Surrogate-model predictions

ML-predicted r2SCAN+rVV10 predicts that I-42d CuAlTe<sub>2</sub>(110) covered by Cmcm Fe<sub>3</sub>Al<sub>2</sub>Si<sub>4</sub>(001) (remark: this method failed a lab check: work of separation) has a separation work of 1.73 J/m2.

ML-predicted r2SCAN+rVV10 gives Pm-3n W(100) covered by P6<sub>3</sub>/mmc MnAs(10-10) a separation work of 3.15 J/m2.

ML-predicted r2SCAN+rVV10 gives Ce(001)/TaN-terminated TaN(10−11) (tungsten carbide structure) (remark: this method has passed no lab check, and failed one on pairs that react) an ideal work of separation (W<sub>sep</sub>) of 3.44 J/m2.

ML-predicted r2SCAN+rVV10 predicts that P6/mmm YbSi<sub>2</sub>(11-20) covered by I4/mmm TiH<sub>2</sub>(101) has a separation work of 1.49 J/m2.

ML-predicted r2SCAN+rVV10 predicts that P2/c InTaO<sub>4</sub>(010) covered by P4<sub>2</sub>/mmc PtS(101) has a separation work of 0.81 J/m2.

ML-predicted r2SCAN+rVV10 predicts that P6<sub>3</sub>/mmc Hf(10-10) covered by P6<sub>2</sub>22 NbSi<sub>2</sub>(10-10) has a separation work of 4.99 J/m2.

ML-predicted r2SCAN+rVV10 gives P63/mmc Hf3Al3C5(0001) on R-3m NaErS2(10-14) (remark: this method failed a lab check: work of separation) a separation work of 1.38 J/m2.

ML-predicted r2SCAN+rVV10 gives P6<sub>3</sub>/mmc Ru(10-11) covered by Cmcm NiB(110) a separation work of 3.99 J/m2.

ML-predicted r2SCAN+rVV10 predicts that P6<sub>3</sub>/mmc Be(0001) covered by P-3m1 Ag<sub>2</sub>F(01-11) has a separation work of 1.92 J/m2.

ML-predicted r2SCAN+rVV10 predicts that P6<sub>3</sub>/mmc CuAlO<sub>2</sub>(11-20) covered by R-3m PtCoO<sub>2</sub>(0001) (remark: this method failed a lab check: work of separation) has a separation work of 2.68 J/m2.

ML-predicted r2SCAN+rVV10 gives I41/amd YSi2(103) on P63/mmc Ti3SiC2(0001) a separation work of 3.63 J/m2.

ML-predicted r2SCAN+rVV10 gives Fm-3m SrF2(110) on R-3m KSmS2(10-14) a separation work of 0.79 J/m2.

ML-predicted r2SCAN+rVV10 predicts that Fm-3m Rh<sub>2</sub>P(100) covered by Pm-3m TiTc(100) has a separation work of 4.9 J/m2.

ML-predicted r2SCAN+rVV10 predicts that R-3m Al<sub>4</sub>C<sub>3</sub>(0001) covered by I4/mcm Ta<sub>2</sub>Si(112) (remark: this method failed a lab check: work of separation) has a separation work of 2.27 J/m2.

ML-predicted r2SCAN+rVV10 gives I4<sub>1</sub>/amd LuVO<sub>4</sub>(100) covered by P-3m1 BaMg<sub>2</sub>Sb<sub>2</sub>(10-11) a separation work of 0.59 J/m2.

ML-predicted r2SCAN+rVV10 gives W(110)/LaInO<sub>3</sub>(001) (orthorhombic perovskite type) (remark: this method failed a lab check: a work of adhesion's change between two substrates) an ideal work of separation (W<sub>sep</sub>) of 2.75 J/m2.

ML-predicted r2SCAN+rVV10 predicts that I4/mmm K<sub>2</sub>HgO<sub>2</sub>(001) covered by P6<sub>3</sub>/mmc Nb<sub>2</sub>AlC(0001) (remark: this method failed a lab check: work of separation) has a separation work of 0.63 J/m2.

ML-predicted r2SCAN+rVV10 predicts that Fm-3m LiCl(100) covered by P4/mmm K<sub>2</sub>PdCl<sub>4</sub>(001) has a separation work of 0.19 J/m2.

ML-predicted r2SCAN+rVV10 predicts that Pm-3m SrHg(100) covered by Pm-3m YbIn(100) has a separation work of 1.73 J/m2.

ML-predicted r2SCAN+rVV10 predicts that Fdd2 Sr<sub>3</sub>As<sub>4</sub>(010) covered by P-4m2 Si<sub>3</sub>Ge(110) [diamond structure (100)] has a separation work of 1.17 J/m2.

ML-predicted r2SCAN+rVV10 predicts that Pmc2<sub>1</sub> ScAlN<sub>2</sub>(110) [wurtzite (10-10)] covered by P4/nmm LaSF(001) has a separation work of 1.01 J/m2.

ML-predicted r2SCAN+rVV10 gives C2/m Hf2Te(100) on P21/m TaS3(10-1) a separation work of 1.06 J/m2.

ML-predicted r2SCAN+rVV10 gives Pm-3m ThTe(110) covered by Pnma Nb<sub>2</sub>C(011) a separation work of 2.08 J/m2.

ML-predicted r2SCAN+rVV10 predicts that P6422 TaSi2(0001) on I-42m Cu2CdSnS4(001) (remark: this method failed a lab check: work of separation) has a separation work of 1.69 J/m2.